Throughout this document, values are a machine-learned model's estimates of what the named functional would produce, not calculations or measurements. Some random noise has been added.

ML-estimated HSE06 puts the binding energy of the complex for neutral defects (positive = bound) for the gold–palladium complex (Au_Ge–Pd_Ge) in zinc-blende SiGe (chemically ordered alloy) at about 0.21 eV.
The ML-estimated HSE06 value of the pairing energy (energy released on pairing) for neutral defects for the H_i–W_Si complex in Si is 2.25 eV.
Within the ML-estimated HSE06 approximation, the interstitial trapping energy (energy before capture minus energy after, neutral charge states throughout) for the Ag_i defect attached to the In2V complex in Ge takes the value 2.5 eV.
The ML-estimated HSE06 functional places the E_bind (neutral pair from neutral constituents, positive means attraction) for Zr at an interstitial site neighboring Co at an interstitial site (Zr_i–Co_i) in diamond-cubic Ge (Fd-3m, No. 227) at 1.5 eV.
The value we adopt for the ML-estimated HSE06 attachment energy (one extra neutral interstitial joining a neutral cluster, positive if bound) of Ag at an interstitial site added to a vacant site bordered by one Be in substitutional positions in diamond-cubic Ge is 3.66 eV.
The ML-estimated HSE06 stepwise interstitial binding energy for a cluster of three Al substituted next to a vacancy in diamond cubic Si (Fd$\bar{3}$m) with an extra Nb atom between lattice sites attached (remark: all defects neutral) is about 2.1 eV.
According to ML-estimated HSE06, the binding energy of the complex (neutral defects, positive means attraction) for the complex formed by an interstitial Mo atom and a substitutional Be dopant (Mo_i–Be_Si) in silicon (Si) equals 2.5 eV.
The ML-estimated HSE06 stepwise interstitial binding energy for an extra C atom between lattice sites attached to a vacant site bordered by one C in substitutional positions in elemental silicon (remark: all defects neutral) is 4.86 eV.
Here the binding energy of the complex for neutral defects (isolated defects minus complex) for the Sn_Si-Fe_Si complex in zinc-blende Si0.5Ge0.5 (alloy in an ordered configuration) is given by ML-estimated HSE06 as about 0.2 eV.
For Ta at an interstitial site bound to a cluster of four Ga substituted next to a vacancy in diamond cubic Si (Fd-3m, cubic), the sequential binding energy (energy with which the preformed neutral cluster holds one further neutral interstitial) at the ML-estimated HSE06 level of theory is about 1.8 eV.
For the complex formed by Sr replacing Ge and Ag replacing Si (SrGe–AgSi) in zinc blende Si0.5Ge0.5 (ordered arrangement of the alloy atoms), the binding energy of the complex for neutral pair from neutral constituents (isolated defects minus complex) expected from ML-estimated HSE06 is 1.90 eV.
The binding energy (positive if they attract) (between neutral defects) that ML-estimated HSE06 assigns to the manganese–phosphorus complex (Mnᵢ–P_{Si}) in diamond cubic Si is 0.7 eV.
